compound  symmetry  case  theory  remark  result
glassy Nb-W-O (cation ratio Nb:W = 86:14)  -  -  ML-r²SCAN+rVV10  a learned potential made the glass  density ρ 4.2 g cm⁻³
ZrAsZn4  P4/mmm, no. 123  -  ML-r²SCAN  -  formation energy from the elements -0.3 eV/atom
BaZn2(PO4)2  R-3, no. 148  neutral V_O, O-rich  ML-r²SCAN  -  formation enthalpy 4.6 eV
CuPdAl4  Cmmm  -  ML-r²SCAN  -  estimated band gap 0.0 eV
Sm2SiO5  P21/c  -  ML-r²SCANh  without LO-TO splitting  maximum zone-center phonon frequency (no LO-TO splitting) 1030 cm-1
glassy Zr-Si (49 at.% Si, balance Zr)  -  -  ML-r²SCAN  a learned potential made the glass  formation energy per atom -0.7 eV/atom
CuPd2S3  P-3m1, no. 164  -  ML-r²SCAN  without LO-TO splitting  maximum zone-center phonon frequency (no LO-TO splitting) 354 cm-1
ScPdSi  P2_13, no. 198  (201) surface plane  ML-r²SCAN  -  electron work function 4.1 eV
crystalline Zn3PtN4 on an a-ZrO2 substrate  -  -  ML-r²SCAN  a learned potential made the glass  unrelaxed W_ad 1.9 J m⁻²
amorphous Si68B21Ca11 oxynitride with 16% N  -  -  ML-r²SCAN+rVV10  a learned potential made the glass  density ρ 2.4 g cm⁻³
stack of two Zr5P2Te4 monolayers  -  -  ML-r²SCAN+rVV10  this method failed a lab check  work of separation 0.38 J m⁻²
interface of Ge with GaP1−xSbx (x = 0.3125) (substrate: GaAs(001))  -  -  ML-HSE06+SOC  this method failed a lab check  conduction band discontinuity ΔE_c (positive if higher in the second layer) 0.3 eV